Machine-learning estimates, not calculations

Crystal; Functional; Remark; W_sep [J/m^2]
K(110) on BN(0001) (layered boron nitride structure); ML-r2SCAN+rVV10; this method failed its lab check; 0.2
Mg(10-11) [P63/mmc]/ZrAl3(001) [I4/mmm]; ML-r2SCAN+rVV10; -; 1.94
CuGaS2(110) [I-42d]/Rb2S(110) [Fm-3m]; ML-r2SCAN+rVV10; -; 0.85
LaPd3(100) [Pm-3m]/BiOI(001) [P4/nmm]; ML-r2SCAN+rVV10; this method failed a lab check: work of separation; 0.8
CaS(100) [Fm-3m]/RbSmS2(10-11) [R-3m]; ML-r2SCAN+rVV10; -; 0.34
Ti2N(111) [P42/mnm]/TlSbTe2(10-14) [R-3m]; ML-r2SCAN+rVV10; this method failed a lab check: work of separation; 2.61
YZn(111) [Pm-3m]/Ta5Si3(110) [I4/mcm]; ML-r2SCAN+rVV10; -; 3.32
PdF4(100) [Fdd2]/MoS2(0001) [R3m]; ML-r2SCAN+rVV10; -; 0.71